Approximate values: calculated results with some random noise added.

For the N–Si complex (N$_\text{O}$–Si$_\text{Hf}$) in tetragonal HfSiO$_4$ (hafnium silicate) (I4$_1$/amd), the metastable (1+/2+) level relative to the valence band maximum expected from approximate r2SCAN meta-GGA is about 0.92 eV.
Approximate r2SCAN meta-GGA | a N atom occupying an O lattice site in rhombohedral perovskite lanthanum aluminate | metastable (0/1+) level relative to the valence band maximum | about 0.68 eV
The entry for Be on Ga's site next to N on O's site in beta-Ga2O3 (C2/m) records the approximate r2SCAN meta-GGA metastable (1−/0) level relative to the valence band maximum as 0.83 eV.
With approximate r2SCAN meta-GGA, the metastable (5+/6+) level relative to the valence band maximum for the Mo–N complex (Mo$_\text{In}$–N$_\text{O}$) in bixbyite indium oxide (Ia$\bar{3}$) is -1.2 eV.
The value we adopt for the approximate HSE06 hybrid DFT metastable (1−/0) level relative to the valence band maximum of Y on Zr's site next to interstitial F in monoclinic ZrO2 (P21/c) (remark: Y_Zr–F_i(0) can rearrange into a lower defect; the host may rearrange around Y_Zr–F_i(0); Y_Zr–F_i can rearrange into a lower defect) is 1.93 eV.
The approximate r2SCAN meta-GGA data give the metastable (0/1+) level relative to the valence band maximum for the Si–H complex (Si$_\text{Al}$–H$_\text{i}$) in zinc-blende aluminum arsenide as 0.2 eV.
For the Ge–P complex (Ge$_\text{Si}$–P$_\text{Si}$) in beta-silicon nitride, the approximate r2SCAN meta-GGA metastable (2−/1−) level relative to the valence band maximum is 4.74 eV.
In the approximate r2SCAN meta-GGA description of the N–vacancy complex (N$_\text{O}$–V$_\text{Mg}$) in rock-salt magnesium oxide (remark: N_O–v_Mg can rearrange into a lower defect), the metastable (0/1+) level relative to the valence band maximum is about 1.4 eV.
Within approximate HSE06 hybrid DFT, the metastable (0/1+) level relative to the valence band maximum for an O-site vacancy in zircon-type hafnium silicate comes to 2.8 eV.
The entry for the C–F complex (C$_\text{O}$–F$_\text{O}$) in monoclinic HfZrO$_4$ (HZO) (Pc, chemically ordered alloy) records the approximate HSE06 hybrid DFT metastable (2+/3+) level relative to the valence band maximum as 2.5 eV.
The metastable (1−/0) level relative to the valence band maximum that approximate HSE06 hybrid DFT assigns to the La–Cu complex (La$_\text{Al}$–Cu$_\text{i}$) in α-alumina (R$\bar{3}$c) (remark: the host may rearrange around La_Al–Cu_i(-1)) is about 7.0 eV.
Q: What is the approximate r2SCAN meta-GGA metastable (5−/4−) level relative to the valence band maximum for the Si–Ta complex (Si$_\text{Hf}$–Ta$_\text{Hf}$) in ferroelectric orthorhombic hafnium oxide (remark: some electrons of Si_Hf–Ta_Hf(-4) may be the host's own; the host may rearrange around Si_Hf–Ta_Hf(-4))? A: about 5.0 eV.
